At the ML-r²SCAN with HSE06 band edges level, $\mathrm{Li_{Sr}}$ in orthorhombic C2 Ga3 In3 O22 Sr9 in Pmn2$_1$, orthorhombic (in the growth that favours it most) (remark: further charges may be stable) shows a ΔH$_f$ (E$_F$ = E$_{VBM}$ + E$_g$/2) of 0.90 eV.

According to ML-r²SCAN with HSE06 band edges, $\mathrm{Li_{i}}$ in monoclinic gallium orthotantalate in P2/c, monoclinic (in the growth that favours it most) (remark: further charges may be stable) has a ΔH$_f$ (E$_F$ = E$_{VBM}$ + E$_g$/2) of -0.02 eV.

At the ML-r²SCAN+rVV10 with HSE06 band edges level, $\mathrm{Sb_{Se}}$ in monoclinic aluminium monoselenide in C2/m, monoclinic (in the growth that favours it most) (remark: further charges may be stable) shows a ΔH$_f$ (E$_F$ = E$_{VBM}$ + E$_g$/2) of 0.91 eV.

According to an ML model of the study of a defect (r²SCAN, against HSE06's band edges, with one trapped carrier's self-interaction removed), $\mathrm{N_{H}}$ in rhombohedral H2 O4 Sr3 in R-3m, rhombohedral (remark: further charges may be stable) has a ΔE$_f$ of the defect at midgap under optimal growth conditions for its formation of 1.65 eV.

At the ML model of the study of a defect (r²SCAN, against HSE06's band edges, with one trapped carrier's self-interaction removed) level, $\mathrm{Na_{In}}$ in tetragonal In2 Se2 Te1 in I4$_1$md, tetragonal (remark: further charges may be stable) shows a ΔE$_f$ of the defect at midgap under optimal growth conditions for its formation of 1.63 eV.

According to ML-r²SCAN with HSE06 band edges, Lu on Cu's site in Cu2Ga2SeS3 in C2 (in the growth that favours it most) (remark: further charges may be stable) has a ΔH$_f$ (E$_F$ = E$_{VBM}$ + E$_g$/2) of 2.63 eV.

At the ML-r²SCAN+rVV10 with HSE06 band edges level, $\mathrm{Ag_{i}}$ in orthorhombic Ca2 Ga1 La1 Te5 in Cmc2$_1$, orthorhombic (in the growth that favours it most) (remark: further charges may be stable) shows a ΔH$_f$ (E$_F$ = E$_{VBM}$ + E$_g$/2) of 0.46 eV.

According to ML-r²SCAN+rVV10 with HSE06 band edges, Br on Se's site in Rb2Se2 in P-62m (in the growth that favours it most) (remark: further charges may be stable) has a ΔH$_f$ (E$_F$ = E$_{VBM}$ + E$_g$/2) of 0.44 eV.

At the ML-r²SCAN+rVV10 with HSE06 band edges level, $\mathrm{Sb_{Al}}$ in tetragonal ordered In$_{0.75}$Al$_{0.25}$Sb in I-42m, tetragonal (in the growth that favours it most) (remark: further charges may be stable) shows a ΔH$_f$ (E$_F$ = E$_{VBM}$ + E$_g$/2) of 1.28 eV.

According to ML-r²SCAN with HSE06 band edges, $\mathrm{V_{O}}$ in orthorhombic zirconium(IV) oxide in Pnma, orthorhombic (in the growth that favours it most) (remark: further charges may be stable) has a ΔH$_f$ (E$_F$ = E$_{VBM}$ + E$_g$/2) of -1.90 eV.

At the ML-r²SCAN with HSE06 band edges level, $\mathrm{N_{S}}$ in orthorhombic silver orthothiophosphate in Pmn2$_1$, orthorhombic (in the growth that favours it most) (remark: further charges may be stable) shows a ΔH$_f$ (E$_F$ = E$_{VBM}$ + E$_g$/2) of 1.93 eV.

According to ML-r²SCAN with HSE06 band edges, $\mathrm{V_{Li}}$ in orthorhombic Li2 O9 P2 U1 in Pmmn, orthorhombic (in the growth that favours it most) (remark: further charges may be stable) has a ΔH$_f$ (E$_F$ = E$_{VBM}$ + E$_g$/2) of 1.05 eV.

At the ML model of the study of a defect (r²SCAN+rVV10, against HSE06's band edges) level, interstitial F in Cu2MgSnTe4 in I-42m (remark: further charges may be stable) shows a ΔE$_f$ of the defect at midgap under optimal growth conditions for its formation of 1.71 eV.

At the ML-r²SCAN with HSE06 band edges level, $\mathrm{Ba_{Sb}}$ in tetragonal Ba1 Hg1 Na1 Sb1 in P4/nmm, tetragonal (in the growth that favours it most) (remark: further charges may be stable) shows a ΔH$_f$ (E$_F$ = E$_{VBM}$ + E$_g$/2) of 2.50 eV.

According to an ML model of the study of a defect (r²SCAN, against HSE06's band edges, with one trapped carrier's self-interaction removed), V on Pt's site in Sm2MgPtO6 in P21/c (remark: further charges may be stable) has a ΔE$_f$ of the defect at midgap under optimal growth conditions for its formation of 1.17 eV.

According to ML-r²SCAN+rVV10 with HSE06 band edges, $\mathrm{N_{i}}$ in rhombohedral dibismuth triselenide in R-3m, rhombohedral (in the growth that favours it most) (remark: further charges may be stable) has a ΔH$_f$ (E$_F$ = E$_{VBM}$ + E$_g$/2) of 3.58 eV.